# Values estimated by a neural network for possibly hypothetical materials

| Crystal | Space group | Theory | Result |
|---|---|---|---|
| AgScS₂ | P-3m1 | ML-r²SCAN | highest phonon frequency ω_max 373 cm⁻¹ |
| AgRuO₂ | C2/m | ML-r²SCAN | imaginary part of the interband dielectric function at 0.75 eV 10 |
| Sc₃Zn₂Ga₉ | Immm | ML-r²SCAN | imaginary part of the dielectric function at 633 nm 33 |
| SrZrSb₂ | P6₃/mmc | ML-GGA-PBEsol | mass density 6.0 g/cm³ |
| La₅O₂NSe₄ | C2/m | ML-r²SCAN | bulk modulus 68 GPa |
| Sr7LaTi6V2N16 | P4mm | ML-r²SCAN | magnetization 0.00 T |
| Sr₄ScO₅ | R-3m | ML-r²SCAN | E_coh 5.5 eV atom⁻¹ |
| Mg₅In₁₅Ir₈W₈ | R3 | ML-r²SCAN | largest principal value of ωp 2.0 eV |
| Ti₂Mo₄Al₃C₃ | C2/c | ML-r²SCAN | visible light transmission (VLT) through a 10 nm film 28 % |
| NZP-type CaZr₄(PO₄)₆(2-1-13) | - | ML-r²SCAN | directionally averaged tensile surface stress 0.6 N/m |
| Li₂Zn₂BiSbCl₂O₁₄ | P-1 | ML-r²SCAN+rVV10 | mass density 5.0 g/cm³ |
| Ba₅Si₃F | I4/mcm | ML-r²SCAN | vibrational Helmholtz free energy at 50 K 21 meV/atom |
| H₂Pd₂Rh₂SO₇ | Imma | ML-r²SCAN | Eg (r2SCAN, no SOC) 0.7 eV |
| SrAgRh₂Cd | Imm2 | ML-r²SCAN | elastic constant C66 27 GPa |
| YTiCo₃ | P3m1 | ML-r²SCAN | highest magnetic moment on any atom 1.7 Bohr magnetons |
| Sc3AgAu3 | P63/m | ML-r²SCAN | resistivity–mean free path product along the best axis 15 ×10⁻¹⁶ Ω m² |